ML estimates for real and hypothetical materials (not simulated directly):

crystal  symmetry  theory  result
Cs5Mo4AsO16  P-1  ML-r2SCAN meta-GGA  electron Frohlich coupling 14.1
CaMgFe4O8 (calcium magnesium iron oxide)  P-31m, no. 162  ML-HSE06 hybrid DFT  largest atomic moment 3.79 μB
Be3Rb6Cs6As4P2  Pmn21, no. 31  ML-r2SCAN+rVV10 shifted to the HSE06 gap  onset of direct absorption at 10 per μm 2.48 eV
CaLaGe2  Amm2  ML-r2SCAN meta-GGA  reflectance (633 nm) 41.5 %